A fitted model's guesses for materials that may not exist

ML-DD-RSH-CAM gives N at the Se position in tetragonal Li2MgGeSe4 in No. 121 (remark: further charges may be stable) a (0/−1) acceptor level above the valence band of 1.41 eV.

ML-DFT-r2SCAN predicts that hexagonal Ti6MnBi2 in No. 189 has a compression modulus of 96 GPa.

ML-r²SCAN+rVV10, without spin-orbit coupling, over all directions gives orthorhombic SrCdF4 in No. 36 an electron effective mass m* of 0.57 m_0.

ML-DFT-r2SCAN gives a Pt3Sc electrode on amorphous Al2O3, with 2 interfacial O atoms per nm² (remark: a learned potential made the glass; this method failed a lab check) an effective gate work function φ_m,eff of 5.03 eV.